A fitted model's guesses for materials that may not exist

We ran ML-DFT-HSE06 on C10H15BrO in P21 and found that its estimated band gap is 5.24 eV.
We ran ML-DFT-HSE06 on Tutton salt Rb2Co(SO4)2·6H2O and found that its estimated band gap is 5.27 eV.
When La2PrGdS6 in R-3c is calculated with ML-HSE06+D3 (remark: 4f levels left out), the estimated band gap is 3.36 eV.
We ran ML-DFT-HSE06 on orthorhombic Ba2AlSbTe5 in Cmc21 and found that its estimated band gap is 1.50 eV.
We ran ML-DFT-HSE06 on monoclinic NpUO6Br2 in C2/m and found that its estimated band gap is 1.67 eV.
When BaW13O18 in Pm is calculated with ML-DFT-HSE06, the estimated band gap is 0.35 eV.
When Be2MnCl6 in C2/c is calculated with ML-DFT-HSE06, the estimated band gap is 5.76 eV.
When orthorhombic Sr3IBr5 in Cmmm is calculated with ML-DD-r²SCANH with spin-orbit coupling, the estimated band gap is 6.60 eV.
We ran ML-DFT-HSE06 on monoclinic HgCd24Zn7O32 in Cm and found that its estimated band gap is 1.08 eV.
We ran ML-DFT-HSE06 on orthorhombic MgCl5 in Cmcm and found that its estimated band gap is 0.31 eV.
We ran ML-DFT-HSE06 on monoclinic Gd4O4Se3 in Cm and found that its estimated band gap is 2.23 eV.
When monoclinic ordered CuAlSe0.5S1.5 in C2 is calculated with ML-GW (G0W0 from r²SCAN), the estimated band gap is 2.54 eV.
We ran ML-DFT-HSE06 on rhombohedral MgVFe4PbO11 in R3 and found that its estimated band gap is 1.51 eV.
When monoclinic Na7Zn2Cd2P5 in C2/m is calculated with ML-DFT-HSE06, the estimated band gap is 1.21 eV.
When rhombohedral Rb2PtPo2 in R-3 is calculated with ML-DD-r²SCANH with spin-orbit coupling, the estimated band gap is 1.21 eV.
We ran ML-DFT-HSE06 on rhombohedral Rb9Ag3P4S12 in R-3m and found that its estimated band gap is 3.20 eV.